ZnxCd1−xSe (x = 0.1875)–GaAs1−xSbx (x = 0.125) heterointerface, coherently strained to (001)-oriented GaSb; ML-HSE06 with spin–orbit coupling (remark: this method failed a lab check); electron barrier from the first layer into the second: -0.1 eV
Sb3As3Se8O4 (Fmmm, orthorhombic); ML-r2SCAN; electronic permittivity by r2SCAN: 10
amorphous Ga17Si10Se56Te17; ML-r²SCAN+D3 (remark: a learned potential made the glass); formation energy: -0.3 eV/atom
MgEr/H-terminated diamond(110) Schottky junction; ML-r2SCAN; interface energy: 0.1 J/m²